Machine-learning estimates for real and hypothetical materials (not calculations).

| Crystal | Symmetry | Theory | mh [m_e] |
|---|---|---|---|
| RhBiAg2Se4 | P-3m1 | ML-DFT (r2SCAN) | 0.6 |